LiZn₂InS₄ (space group R3m) / ML-r²SCAN / incompressibility 62 GPa
CsRb₃MgF₆ (space group R3̄c) / ML-r²SCAN / ε(0) 6.5